Neural-network predictions for known or invented materials (not simulated directly).

trigonal CaZn2P2(10-11) covered by fcc Pd(100) by ML-r2SCAN+rVV10 with HSE06 band edges (remark: this method failed a lab check) => barrier height ΦBn 0.8 eV
1:2 ordered perovskite Ba3MgNb2O9(11-20) covered by cubic HfRu(110) by ML-r2SCAN+rVV10 with HSE06 band edges (remark: this method failed a lab check) => barrier height ΦBn 0.2 eV
tetragonal Si3Ge(110) [diamond structure (100)] covered by monoclinic MoO2(100) by ML-r2SCAN+rVV10 with HSE06 band edges (remark: this method failed a lab check) => barrier height ΦBn 0.5 eV
cubic GaAs(110) covered by fcc Pb(110) by ML-r2SCAN+rVV10 with HSE06 band edges (remark: this method failed a lab check) => barrier height ΦBn 0.9 eV
palmierite-type Ba3P2O8(0001) covered by cubic ScPt3(100) by ML-r2SCAN+rVV10 with HSE06 band edges (remark: this method failed a lab check) => barrier height ΦBn 2.9 eV
Pm-3m ScPd3(100) on I-42d CuBS2(103) by ML-r2SCAN+rVV10 with HSE06 band edges (remark: this method failed a lab check) => barrier height ΦBn 1.4 eV
tetragonal MnO2(100) covered by fcc Ag(111) by ML-r2SCAN+rVV10 with HSE06 band edges (remark: this method failed a lab check) => barrier height ΦBn 0.4 eV
orthorhombic InSbS3(001) covered by rock-salt ThSe(100) by ML-r2SCAN+rVV10 with HSE06 band edges (remark: this method failed a lab check) => barrier height ΦBn 0.2 eV
cubic Ge(100) covered by cubic LaH2(110) by ML-r2SCAN+rVV10 with HSE06 band edges (remark: this method failed a lab check) => barrier height ΦBn 0.5 eV
monoclinic Ga2Se3(010) covered by hexagonal Ru(10-10) by ML-r2SCAN+rVV10 with HSE06 band edges (remark: this method failed a lab check) => barrier height ΦBn 0.9 eV
tetragonal Sr4As2O(001) covered by monoclinic Ta2Se3(10-1) by ML-r2SCAN+rVV10 with HSE06 band edges (remark: this method failed a lab check) => barrier height ΦBn 1.4 eV
cubic GaAs(111)B covered by hexagonal Cd(10-10) by ML-r2SCAN+rVV10 with HSE06 band edges (remark: this method failed a lab check) => barrier height ΦBn 0.9 eV
trigonal Se(10-10) covered by tetragonal MoSi2(001) by ML-r2SCAN+rVV10 with HSE06 band edges (remark: this method failed a lab check) => barrier height ΦBn 1.0 eV
P6/mmm TaB2(0001) on P-3m1 SrMg2As2(0001) by ML-r2SCAN+rVV10 with HSE06 band edges (remark: this method failed a lab check) => barrier height ΦBn 0.3 eV
rhombohedral MgPdF6(01-12) covered by fcc Au(111) by ML-r2SCAN+rVV10 with HSE06 band edges (remark: this method failed a lab check) => barrier height ΦBn 0.7 eV
tetragonal AlGaAs2(112) [zincblende (110)] covered by hexagonal YB2(11-20) by ML-r2SCAN+rVV10 with HSE06 band edges (remark: this method failed a lab check) => barrier height ΦBn 0.8 eV
tetragonal Ba2ZrO4(001) covered by trigonal TiSe2(0001) by ML-r2SCAN+rVV10 with HSE06 band edges (remark: this method failed a lab check) => barrier height ΦBn 3.8 eV
Cmcm NiB(010) on R-3m CdCN2(01-12) by ML-r2SCAN+rVV10 with HSE06 band edges (remark: this method failed a lab check) => barrier height ΦBn 2.2 eV
I41md TaAs(001) on Pnma LaGaO3(100) by ML-r2SCAN+rVV10 with HSE06 band edges (remark: this method failed a lab check) => barrier height ΦBn 1.6 eV
SiO2(110) (I-42d) covered by cubic LaH2(110) by ML-r2SCAN+rVV10 with HSE06 band edges (remark: this method failed a lab check) => barrier height ΦBn 1.9 eV
tetragonal Ba4As2O(001) covered by orthorhombic NiSi(001) by ML-r2SCAN+rVV10 with HSE06 band edges (remark: this method failed a lab check) => barrier height ΦBn 0.2 eV
tetragonal HgCdTe2(100) [zincblende (110)] covered by hexagonal Cr2AlC(0001) by ML-r2SCAN+rVV10 with HSE06 band edges (remark: this method failed a lab check) => barrier height ΦBn -0.5 eV
hexagonal SrIn2P2(0001) covered by orthorhombic Ru2Si(001) by ML-r2SCAN+rVV10 with HSE06 band edges (remark: this method failed a lab check) => barrier height ΦBn 0.9 eV
PbFCl-type NdOCl(001) covered by tetragonal Ba2Nb5O9(001) by ML-r2SCAN+rVV10 with HSE06 band edges (remark: this method failed a lab check; 4f levels left out) => barrier height ΦBn 0.6 eV
monoclinic Bi2O3(010) covered by tetragonal W2B(001) by ML-r2SCAN+rVV10 with HSE06 band edges (remark: this method failed a lab check) => barrier height ΦBn 1.1 eV
orthorhombic Ta3N5(001) covered by hexagonal Zr(0001) by ML-r2SCAN+rVV10 with HSE06 band edges (remark: this method failed a lab check) => barrier height ΦBn 0.0 eV
P4/nmm PaAs2(001) on R-3m Sb2Te3(0001) by ML-r2SCAN+rVV10 with HSE06 band edges (remark: this method failed a lab check) => barrier height ΦBn -0.1 eV
R-3m PdCoO2(0001) on I-42d CuInSe2(110) by ML-r2SCAN+rVV10 with HSE06 band edges (remark: this method failed a lab check) => barrier height ΦBn -0.1 eV
cubic CsPbCl3(110) covered by hexagonal Sm(0001) by ML-r2SCAN+rVV10 with HSE06 band edges (remark: this method failed a lab check; 4f levels left out) => barrier height ΦBn 0.4 eV
tetragonal ZnSnAs2(110) covered by tetragonal Y2BiO2(001) by ML-r2SCAN+rVV10 with HSE06 band edges (remark: this method failed a lab check) => barrier height ΦBn 0.1 eV
cubic ZnS(111)A covered by rhombohedral Sb(0001), coincidence cell 3 by ML-r2SCAN+rVV10 with HSE06 band edges (remark: this method failed a lab check) => barrier height ΦBn 2.1 eV
cubic CuI(110) covered by trigonal TiSe2(0001) by ML-r2SCAN+rVV10 with HSE06 band edges (remark: this method failed a lab check) => barrier height ΦBn 2.1 eV